Machine-learning estimates, not calculations

According to ML-predicted r²SCAN+rVV10, Ni(001) on top of B-type pentoxide-structured Ta2O5(100) (remark: this method failed a lab check: a work of adhesion's change between two substrates) has a work of separation of 1.44 J/m².